Neural-network predictions for materials that may not exist.

ML-r2SCAN+rVV10 with HSE06 band edges run on orthorhombic YCuS2(100)/trigonal SrMg2Sb2(0001) heterojunction finished: valence offset (film less substrate) = -1.54 eV
ML-r2SCAN+rVV10 with HSE06 band edges run on P4mm BaTiO3(210) on I4/mcm Ba3TiS5(001) finished: valence offset (film less substrate) = -2.08 eV
ML-r2SCAN+rVV10 with HSE06 band edges run on P-3m1 HfS2(0001) on Fm-3m PbTe(110) finished: valence offset (film less substrate) = -1.67 eV
ML-r2SCAN+rVV10 with HSE06 band edges run on P21/c ZrO2(11-1) on P63/mmc K3As(0001) finished: valence offset (film less substrate) = -4.44 eV
ML-r2SCAN+rVV10 with HSE06 band edges run on cubic MgSe(100)/tetragonal BAsO4(100) heterojunction finished: valence offset (film less substrate) = 5.69 eV
ML-r2SCAN+rVV10 with HSE06 band edges run on P21/c SrNb2O6(101) on R-3c NdAlO3(10-14) (remark: 4f levels left out) finished: valence offset (film less substrate) = -0.46 eV
ML-r2SCAN+rVV10 with HSE06 band edges run on olivine-type BeAl2O4(100)/hexagonal CdSe(11-20) heterojunction finished: valence offset (film less substrate) = -1.70 eV
ML-r2SCAN+rVV10 with HSE06 band edges run on trigonal MgAl2C2(0001)/cubic BeS(110) heterojunction finished: valence offset (film less substrate) = 2.18 eV
ML-r2SCAN+rVV10 with HSE06 band edges run on rhombohedral ZrCl2(0001)/4H-CdBr2(0001) [4H polytype] heterojunction finished: valence offset (film less substrate) = 3.45 eV
ML-r2SCAN+rVV10 with HSE06 band edges run on cubic GeTe(100)/β-BaO2H2(10-1) heterojunction finished: valence offset (film less substrate) = 3.39 eV
ML-r2SCAN+rVV10 with HSE06 band edges run on foordite SnNb2O6(100)/monoclinic V2O5(001) heterojunction finished: valence offset (film less substrate) = 2.11 eV
ML-r2SCAN+rVV10 with HSE06 band edges run on hexagonal InN(0001)B/rhombohedral BaSnF6(11-20) heterojunction finished: valence offset (film less substrate) = 5.24 eV